# Output of a DFT surrogate (not first-principles results)

| Formula | Space group | Theory | R(650 nm) [%] |
|---|---|---|---|
| Pt3Si7 | Im-3m | ML-r²SCAN | 50.6 |
| Zr3InAl2 | P4/mmm | ML-r²SCAN | 47.9 |